ML-r2SCAN predicts that Cs4Li2LaScCd2Te8 [Pm] (temperature: 300) has a direction-averaged phonon thermal conductivity of the isotopically pure crystal at room temperature from the Boltzmann transport equation with r2SCAN of 0.53 W/m·K.
ML-r²SCAN+rVV10 predicts that SbH2 [C2221] has an incompressibility of 14.2 GPa.
ML-r2SCAN gives an isolated Ag impurity in ruthenium [P63/mmc, No. 194] a solution enthalpy referenced to the pure solute element of 2.03 eV.
ML-r²SCAN+rVV10 gives BaLa2PdNi2 [Cmcm, No. 63] a ΔEf of -0.32 eV/atom.
ML-r2SCAN gives Mo and N on each other's sites in Mo3N2 [P63/mmc] (charge: 0) an E_f (close antisite pair) of 9.52 eV.
ML-r²SCAN+rVV10 predicts that C16H14 [P21, No. 4] has a direction-averaged phonon thermal conductivity of the isotopically pure crystal at room temperature from the Boltzmann transport equation with r2SCAN of 1.80 W/m·K.
ML-r²SCAN+U and HSE06 gives CrSi2Ge2O11 [P4/mmm, No. 123] a static k value of 15.3.
ML-r²SCAN+rVV10 gives a-(Ta2O5)0.85(Nb2O5)0.15 (remark: a learned potential made the glass) a density of 6.95 g/cm³.